Estimated by a model fitted to DFT

Q: What does ML-predicted r2SCAN+rVV10 give for P-3m1 SiTe2(0001)/I4/mmm Rb2CaH4(001) (remark: this method failed a lab check: work of separation)?
A: The work of separation W_sep is 0.2 J/m2.

Q: What does ML-predicted r2SCAN+rVV10 give for P-31m Ta2N(0001)/P63/mmc Mg(0001)?
A: The work of separation W_sep is 3.1 J/m2.

Task: estimate the ML-predicted r2SCAN+rVV10 result for Pm-3m BaMoO3(111)/P-6m2 WC(10-10).
Answer: work of separation W_sep 3.9 J/m2

Task: estimate the ML-predicted r2SCAN+rVV10 result for P-6m2 WC(10-10)/Pmn21 Te2SO7(010) (remark: this method failed a lab check: work of separation).
Answer: work of separation W_sep 0.4 J/m2

Q: What does ML-predicted r2SCAN+rVV10 give for P4mm PbTiO3(100)/Pnnm Bi2O2S(110)?
A: The work of separation W_sep is 1 J/m2.

Task: estimate the ML-predicted r2SCAN+rVV10 result for I4/mcm W5Si3(110) on Fm-3m Pb(110).
Answer: work of separation W_sep 2.1 J/m2

Q: What does ML-predicted r2SCAN+rVV10 give for Fm-3m BaF2(111)/Fm-3m CdF2(110)?
A: The work of separation W_sep is 0.9 J/m2.

Q: What does ML-predicted r2SCAN+rVV10 give for I41/amd Mo2N(001) on P21/m ZrTe3(001)?
A: The work of separation W_sep is 1.6 J/m2.

Task: estimate the ML-predicted r2SCAN+rVV10 result for R-3c Ni3C(10-14)/Fddd InOF(011) (remark: this method failed a lab check: work of separation).
Answer: work of separation W_sep 1.7 J/m2

Task: estimate the ML-predicted r2SCAN+rVV10 result for P31c Si3N4(10-10)/F-43m BeTe(110).
Answer: work of separation W_sep 1.9 J/m2

Task: estimate the ML-predicted r2SCAN+rVV10 result for Pm-3m TaIr3(111)/P-3m1 TiSe2(0001).
Answer: work of separation W_sep 1.5 J/m2

Task: estimate the ML-predicted r2SCAN+rVV10 result for P4/mmm PdHg(101)/P-3m1 Pr2O3(01-11) (remark: this method failed a lab check: work of separation).
Answer: work of separation W_sep 1 J/m2

Q: What does ML-predicted r2SCAN+rVV10 give for Fm-3m AcH2(111)/Fm-3m Fe3Al(111)?
A: The work of separation W_sep is 2.5 J/m2.

Q: What does ML-predicted r2SCAN+rVV10 give for I4/mmm Y2BiO2(001)/Fm-3m Ni(111)?
A: The work of separation W_sep is 2.9 J/m2.

Q: What does ML-predicted r2SCAN+rVV10 give for Fd-3m YNi2(110)/P63/mmc LaSeF(0001) (remark: this method failed a lab check: work of separation)?
A: The work of separation W_sep is 1.9 J/m2.

Q: What does ML-predicted r2SCAN+rVV10 give for P-6m2 ZrTe(10-10)/C2/c Y2MoO6(010) (remark: this method failed a lab check: work of separation)?
A: The work of separation W_sep is 0.9 J/m2.